Within ML-r2SCAN+U, CoZnBaF₆ in Amm2 is found to have an electron density of states mass of 14.0 m_e.
Within ML-r2SCAN, RhSbAs in P2₁/c is found to have an electron density of states mass of 1.34 m_e.
Within ML-r2SCAN, Mo₃ThFr₂O₁₂ in C2/c is found to have an electron density of states mass of 6.0 m_e.
Within ML-r2SCAN+rVV10, Na₃Te₂Br in R3̄c is found to have an electron density of states mass of 0.82 m_e.
ReSr₂LiO₆ in Fm3̄m was studied in ML-r2SCAN, where its electron density of states mass equals 2.26 m_e.
Within ML-r2SCAN+U, Bi₂NiMnO₆ (bismuth nickel manganese oxide) in C2 is found to have an electron density of states mass of 0.76 m_e.
SnTl₄Se₄ in P2₁/c was studied in ML-r2SCAN+rVV10, where its electron density of states mass equals 0.88 m_e.
CaBa₄O₅ in R3̄m was studied in ML-r2SCAN+rVV10, where its electron density of states mass equals 1.23 m_e.
Rb2Cd3GeP4 in C222 was studied in ML-r2SCAN, where its electron density of states mass equals 0.239 m_e.
Within ML-r2SCAN, TbScO₃ (terbium scandate) in P6₃cm is found to have an electron density of states mass of 1.57 m_e.
Within ML-r2SCAN, TaNdBa₂O₆ in C2/m is found to have an electron density of states mass of 1.34 m_e.
Within ML-HSE06 + SOC, Sb₂Te₂Se in R3̄m is found to have an electron density of states mass of 0.155 m_e.